Surrogate-model predictions

ML-estimated r²SCAN+rVV10 run on film of gold(001) on dititanium nitride (101) (remark: this method has passed no lab check, and failed one on pairs that react) finished: work of separation = 3.2 J/m²
ML-estimated r²SCAN+rVV10 run on P63/mmc Nb2AlC(0001) on Fm-3m Rb2PtCl6(111) (remark: this method failed a lab check: work of separation) finished: work of separation = 2.1 J/m²
ML-estimated r²SCAN+rVV10 run on tetragonal magnesium fluoride (100)/cubic lead selenide (100) stack finished: work of separation = 0.2 J/m²
ML-estimated r²SCAN+rVV10 run on hexagonal Hf5Al3N(10-10)/hexagonal PtSb(10-10) stack finished: work of separation = 2.7 J/m²
ML-estimated r²SCAN+rVV10 run on cubic lanthanum zirconate (110)/monoclinic Cu2SiSe3(010) stack finished: work of separation = 0.9 J/m²
ML-estimated r²SCAN+rVV10 run on rhombohedral KNdS2(10-14)/monoclinic barium bismuthate (111) stack finished: work of separation = 1.1 J/m²
ML-estimated r²SCAN+rVV10 run on rhombohedral nickel carbide (01-12)/tetragonal copper gallium diselenide (101) stack (remark: this method failed a lab check: work of separation) finished: work of separation = 2.1 J/m²
ML-estimated r²SCAN+rVV10 run on film of magnesium(0001) on dinickel silicide (101) (remark: this method has passed no lab check, and failed one on pairs that react) finished: work of separation = 2.5 J/m²
ML-estimated r²SCAN+rVV10 run on cubic bismuth iridate (111)/tungsten(111) (Pm-3n) stack finished: work of separation = 4.7 J/m²
ML-estimated r²SCAN+rVV10 run on film of niobium(110) on vanadium nitride (110) (remark: this method has passed no lab check, and failed one on pairs that react) finished: work of separation = 4.3 J/m²
ML-estimated r²SCAN+rVV10 run on cubic yttrium sesquicarbide (110)/cubic actinium dihydride (111) stack finished: work of separation = 1.4 J/m²
ML-estimated r²SCAN+rVV10 run on cubic YPt3(100)/monoclinic alumina(100) stack (remark: this method failed a lab check: work of separation) finished: work of separation = 0.9 J/m²
ML-estimated r²SCAN+rVV10 run on cubic copper vanadium selenide (100)/tetragonal copper zinc germanium selenide (001) stack finished: work of separation = 1 J/m²
ML-estimated r²SCAN+rVV10 run on Fd-3m Ge(100) on P42/ncm AuBr(001) finished: work of separation = 0.3 J/m²
ML-estimated r²SCAN+rVV10 run on orthorhombic hafnium monosilicide (001)/monoclinic gallium(III) selenide (010) stack (remark: this method failed a lab check: work of separation) finished: work of separation = 1.3 J/m²
ML-estimated r²SCAN+rVV10 run on hexagonal dysprosium(10-11)/orthorhombic titanium monosilicide (001) stack finished: work of separation = 2.9 J/m²
ML-estimated r²SCAN+rVV10 run on cubic barium sulfide (100)/orthorhombic silver metasilicate (001) stack finished: work of separation = 1.2 J/m²
ML-estimated r²SCAN+rVV10 run on Im-3m V(100) on P42/mnm MgSb2O6(100) (remark: this method failed a lab check: work of separation) finished: work of separation = 4.2 J/m²
ML-estimated r²SCAN+rVV10 run on rhombohedral magnesium carbonate (10-14)/tetragonal barium ditelluride (100) stack finished: work of separation = 0.4 J/m²
ML-estimated r²SCAN+rVV10 run on cubic LaMg3(110)/cubic TiRu(110) stack finished: work of separation = 3 J/m²
ML-estimated r²SCAN+rVV10 run on orthorhombic Zn2PN3(100)/orthorhombic cadmium diphosphide (010) stack finished: work of separation = 0.8 J/m²
ML-estimated r²SCAN+rVV10 run on P6222 NbSi2(0001) on P4/nmm LaOF(101) (remark: this method failed a lab check: work of separation) finished: work of separation = 1.3 J/m²
ML-estimated r²SCAN+rVV10 run on cubic HfMo2(100)/cubic calcium pyrotantalate (100) stack (remark: this method failed a lab check: work of separation) finished: work of separation = 2.5 J/m²
ML-estimated r²SCAN+rVV10 run on tetragonal TaMoN(001)/cubic iron(100) stack finished: work of separation = 2.5 J/m²
ML-estimated r²SCAN+rVV10 run on Pm-3m TiRu(100) on P21/m Nb2Se3(10-1) finished: work of separation = 2.5 J/m²
ML-estimated r²SCAN+rVV10 run on trigonal hafnium ditelluride (0001)/orthorhombic Pt3Ge2(100) stack finished: work of separation = 1.2 J/m²
ML-estimated r²SCAN+rVV10 run on Pm-3m HoTl(111) on R-3m Th3N4(0001) (remark: this method failed a lab check: work of separation) finished: work of separation = 1.6 J/m²
ML-estimated r²SCAN+rVV10 run on rhombohedral Bi4Se3(0001)/cubic rhodium silicide (111) stack finished: work of separation = 1.4 J/m²
ML-estimated r²SCAN+rVV10 run on cubic molybdenum(111)/cubic niobium nitride (100) stack finished: work of separation = 3.1 J/m²
ML-estimated r²SCAN+rVV10 run on cubic LaNi2(111)/rhombohedral bismuth telluride (0001) stack (remark: this method failed a lab check: work of separation) finished: work of separation = 1.6 J/m²
ML-estimated r²SCAN+rVV10 run on cubic potassium oxide (110)/cubic gallium arsenide (110) stack finished: work of separation = 0.9 J/m²
ML-estimated r²SCAN+rVV10 run on R-3m PdCoO2(01-12) on P21/m TaSe3(001) finished: work of separation = 0.6 J/m²